Properties predicted by machine learning for materials that may not exist (not simulated directly):

Crystal  Space group  System  Functional  Remark  Result
ZrGe(110) contact to AlGaAs2(100) [zincblende (110)]  -  -  ML-r2SCAN+rVV10 with HSE06 band edges  this method failed a lab check  n-type Schottky barrier height 0.95 eV
a-Hf27.1Ba15.2O34N23.6  -  -  ML-r2SCAN+rVV10  a learned potential made the glass  material density 7.75 g/cm^3
Sr(111)–NiGe(011) interface  -  -  ML-r2SCAN+rVV10  this method failed a lab check  work of separation 2.14 J/m^2
monoclinic Li3Y2USe6  #12  -  ML-r2SCAN+D4  -  compression modulus 45.0 GPa
CaCoP  P213  -  ML-r2SCAN meta-GGA  -  formation energy from the elements -0.80 eV per atom
ZnAlPSe  R3m  -  ML-r2SCAN meta-GGA  -  orientation-averaged linear expansion coefficient α(300 K) 5.7 ppm/°C
junction between Si0.46875Ge0.5Sn0.03125 and Si0.625Ge0.25Sn0.125, pseudomorphic on Si0.5Ge0.5(001)  -  -  ML-HSE06 + SOC  this method failed a lab check  conduction band offset of Si0.625Ge0.25Sn0.125 with respect to Si0.46875Ge0.5Sn0.03125 -0.09 eV
YGe on CdZnTe2(001)  -  -  ML-r2SCAN with HSE06 band edges  this method failed a lab check  n-type Schottky barrier height 0.42 eV
olivine-type Mn2SiSe4  -  -  ML-r2SCAN meta-GGA  -  predicted band-gap energy 1.14 eV
hexagonal Hf  #194  dilute Sb impurity  ML-r2SCAN meta-GGA  -  solution energy relative to the elemental solute -0.86 eV
junction between PbZrO3 and SrHf0.75Ti0.25O3, pseudomorphic on PbHfO3(001)  -  -  an ML model of a dielectric-dependent hybrid + SOC  this method failed a lab check  valence band offset of PbZrO3 with respect to SrHf0.75Ti0.25O3 1.05 eV
triclinic Y2Ag2TeW3O16  #2  -  ML-r2SCAN and HSE06  -  static relative permittivity 14.5
Al5C3N(0001) on a cubic LaAlO3(110) substrate, coincidence cell 4  -  -  ML-r2SCAN+rVV10 with HSE06 band edges  -  valence band offset of Al5C3N with respect to LaAlO3 3.04 eV
trigonal Li15Ga2N2  #156  -  ML-DFT (PBEsol)  -  shear modulus of elasticity 10.8 GPa
TaPd3 on a ZnTe(110) substrate  -  -  ML-r2SCAN meta-GGA  -  energy per unit interface area 0.76 J/m^2
Ni3B on an InAlAs2(001) substrate  -  -  ML-r2SCAN with HSE06 band edges  this method failed a lab check  n-type Schottky barrier height 0.64 eV